1L GaS in contact with Ru(11-20) | ML-r2SCAN+rVV10 | unrelaxed work of separation 1.66 J/m²
1L PbI₂ in contact with TaSe₂ | ML-r2SCAN+rVV10 | unrelaxed work of separation 0.20 J/m²
1L SnS₂ in contact with Pt(100) | ML-r2SCAN+rVV10 | unrelaxed work of separation 2.75 J/m²
1L HfSe₂ in contact with Au(111) | ML-r2SCAN+rVV10 | unrelaxed work of separation 0.58 J/m²
monolayer MoS2 on Ru(10-11) | ML-r2SCAN+rVV10 | unrelaxed work of separation 1.86 J/m²
monolayer BiOBr on Cu(100) | ML-r2SCAN+rVV10 | unrelaxed work of separation 0.50 J/m²
1L Bi₂Te₃ in contact with Ag(100) | ML-r2SCAN+rVV10 | unrelaxed work of separation 0.82 J/m²
monolayer WSi2N4 on Mg(10-10) | ML-r2SCAN+rVV10 | unrelaxed work of separation 0.20 J/m²
monolayer SnSe2 on Cu(110) | ML-r2SCAN+rVV10 | unrelaxed work of separation 3.69 J/m²
monolayer PdSe2 on As(01-12) | ML-r2SCAN+rVV10 | unrelaxed work of separation 0.35 J/m²
monolayer GeSe on Rh(111) | ML-r2SCAN+rVV10 | unrelaxed work of separation 2.42 J/m²
1L PdS₂ in contact with NiSi₂(110) | ML-r2SCAN+rVV10 | unrelaxed work of separation 0.71 J/m²